# Predictions of a model fitted to DFT for materials that may not exist

Calculations on the La₄Ti₃O₁₂(101̄4)/SrMoO₄(001) interface with ML-r2SCAN+rVV10 with HSE06 band edges yield a valence offset (film less substrate) of 1.31 eV.
Calculations on amorphous 62ZrO₂·22HfO₂·16BaO with ML-r2SCAN meta-GGA (remark: a learned potential made the glass) yield a static dielectric constant of 20.2.
Calculations on a-Si₀.₅₉Al₀.₄₁O₁.₁₅₄N₀.₄₂₇ with an ML model of a learned potential yield a density of 2.70 g/cm³.
With ML-r2SCAN+rVV10, we obtain for a-Al₀.₅₅Sc₀.₄₅O₀.₂₁₄N₀.₈₅₇ (remark: a learned potential made the glass) a formation energy of -1.93 eV/atom.
Calculations on a (100)-oriented surface of Sr-Cu compound Sr₅Cu₂ (C2/c) with an ML model of the study of adsorption in HSE06 (starting from r2SCAN+rVV10's structures) yield an adsorption energy of CO by HSE06 of -1.23 eV.
Calculations on the uranium aluminum platinum carbide U₃Al₂Pt₄C₆ (Pmm2) with ML-r2SCAN meta-GGA yield a bulk modulus of 176 GPa.
With ML-r2SCAN meta-GGA, we obtain for dilute-limit Y incorporation in fcc aluminum a heat of solution from its element of -0.67 eV.
With ML-r2SCAN meta-GGA, we obtain for the strontium calcium tungsten nitride SrCa₂WN₄ (Pbca) a mean lattice thermal conductivity with one isotope of each element at 300 K by the Boltzmann equation in r2SCAN of 1.98 W/(m K).
Calculations on Rb₂La₂O₇H₆ (C2/c) with ML-r2SCAN meta-GGA yield a bulk modulus of 40.6 GPa.
Calculations on the (113) surface of NiPt2Au (P4/mmm) with an ML model of the study of adsorption in HSE06 (starting from r2SCAN's structures) yield an adsorption energy of CO by HSE06 of -1.68 eV.
Calculations on amorphous Zr₅₇Fe₂₄C₁₉ alloy (ρ = 2.161 g/cm³) with ML-r2SCAN+rVV10 (remark: a learned potential made the glass) yield a formation energy of -0.04 eV/atom.
With ML-r2SCAN+rVV10, we obtain for amorphous 89.1SnO₂·3.6Ga₂O₃·7.3MgO (remark: a learned potential made the glass) a Young's modulus of 130 GPa.
With ML-r2SCAN+rVV10 with HSE06 band edges, we obtain for Al(111) on KMgF3(110) (cubic perovskite structure) an electron barrier of 2.50 eV.
Calculations on YBiSc2S6 (R3) with ML-r2SCAN meta-GGA yield a static dielectric constant of 24.7.
With ML-r2SCAN meta-GGA, we obtain for a (121)-oriented surface of W-Pt compound WPt₂ (Immm) an adsorption energy of N by r2SCAN of -1.09 eV.
Calculations on In0.4375Al0.1875Ga0.375As0.5Sb0.5/Al0.875Ga0.125Sb on InAs(001) with ML-HSE06 with spin–orbit coupling (remark: this method failed a lab check) yield a hole barrier from the first layer into the second of 0.01 eV.
With ML-r2SCAN+rVV10, we obtain for DyK₃As₂S₈ (C2/c) an electron effective mass of 0.90 m_e.
With an ML model of a dielectric-dependent hybrid with spin–orbit coupling, we obtain for Ag₀.₅K₀.₅NbO₃/Pb₀.₅Sr₀.₅TiO₃ (substrate: PbHfO₃(001)) (remark: this method failed a lab check) a hole barrier from the first layer into the second of -0.36 eV.
With an ML model of a dielectric-dependent hybrid with spin–orbit coupling, we obtain for PbSnO₃/KNbO₃ (substrate: BaSn₀.₇₅Ti₀.₂₅O₃(001)) (remark: this method failed a lab check) an electron barrier from the first layer into the second of -0.56 eV.
With ML-HSE06 hybrid DFT, we obtain for C(P) in cesium zinc phosphide Cs₄ZnP₂ (R3̄m) (remark: further charges may be stable) a transition level above valence band (0/-1) of 1.44 eV.
With ML-HSE06 with spin–orbit coupling, we obtain for In₀.₃₁₂₅Al₀.₄₃₇₅Ga₀.₂₅As₀.₆₂₅Sb₀.₃₇₅/Al₀.₂₅Ga₀.₇₅As₀.₀₆₂₅Sb₀.₉₃₇₅ (substrate: Zn₀.₁₂₅Mg₀.₈₇₅Se(110)) (remark: this method failed a lab check) a hole barrier from the first layer into the second of -0.51 eV.
With ML-HSE06 with spin–orbit coupling, we obtain for Al0.125Ga0.875As0.25P0.75/Al0.8125Ga0.1875As0.25P0.75 on GaP(001) (remark: this method failed a lab check) a hole barrier from the first layer into the second of 0.40 eV.
With ML-r2SCAN meta-GGA, we obtain for amorphous 66.7SiO₂·26B₂O₃·7.3Al₂O₃ (remark: a learned potential made the glass) a static dielectric constant of 3.86.
Calculations on Sc5Si3 on BeTe(001) with ML-r2SCAN meta-GGA yield an interface energy of 0.06 J/m².